Ag2GeF6 (silver hexafluorogermanate) (P63mc, hexagonal) by ML-DFT (r2SCAN) → electronic permittivity 2.48